Estimated by a model fitted to DFT

According to ML-predicted r²SCAN+rVV10, VB(001) on Bi$_{2}$O$_{2}$Se(101) (remark: this method failed a lab check: work of separation) has an interface separation energy of 1.68 J/m^2.

According to ML-predicted r²SCAN+rVV10, Pnnm Pd2B(101) on P-6m2 WC(10-10) has an interface separation energy of 3.14 J/m^2.